Output of a DFT surrogate for materials that may not exist

| crystal | space group | method | remark | result |
|---|---|---|---|---|
| Na3V2Ag3F16 | P21 | ML-r2SCAN | - | static dielectric constant 9.3 |
| SrBi2O4(100) on Sc3InN(110) | - | ML-r²SCAN+rVV10 | this method failed a lab check | work of separation 1.61 J/m² |